# Properties predicted by machine learning for materials that may not exist

Calculations on monoclinic Ba₆YAlP₂O₆ (C2/m, no. 12) with ML-r2SCAN shifted to the HSE06 gap yield an estimated absorption edge offset above E_g of 0.13 eV.